Every entry in this file is a machine-learned estimate of what the listed functional would return, not a calculated or measured result. Some random noise has been added.

Q: What is the estimated HSE06 binding energy (drop in energy from two distant neutral defects to one neutral pair) for F substituting for N with the In-on-B substitution as its nearest neighbour in cubic BN? A: about 1.25 eV.
Property: interfacial segregation energy (energy at the preferred interface site, taking the semiconductor interior as zero); system: an interface between amorphous La0.6Al0.4O1.5 and Ge(001) containing Se on a host lattice site (remark: an idealized interface; a learned potential made the glass); estimated r2SCAN value: -1.4 eV.
When the amorphous Hf0.7Ga0.3O1.85/SiGe3(001) interface with substitutional Bi (remark: an idealized interface; a learned potential made the glass) is treated with estimated r2SCAN, the interface segregation energy (lowest-energy interface site minus semiconductor bulk site) is -0.6 eV.
The estimated r2SCAN data give the relaxed film-substrate work of separation for the RuAl(110)/Al2O3(100) (β-gallia structure) junction incorporating B at a dose of 6.1e14 cm^-2 (remark: not checked against measurements) as about 0.4 J/m².
The interfacial work of separation (both surfaces relaxed, impurity retained by the one that binds it more strongly) for Ru(0001) on TiO2(110) (rutile structure) with O at 0.17 monolayer coverage between them (remark: this method failed a lab check: a work of adhesion's change between two substrates), according to estimated r2SCAN+rVV10, is 1.55 J/m².
